{"formula": "cubic intermetallic Mn2CoZn", "sg": "F-43m, #216", "xc": "ML-r²SCAN", "phonon free energy at 600 K [meV per atom]": -130}
{"formula": "trigonal Ca2MgSnSbAsP", "sg": "P-3, #147", "case": "300 K", "xc": "ML-r2SCAN+rVV10", "Λ_median of heat-carrying phonons [nm]": 32}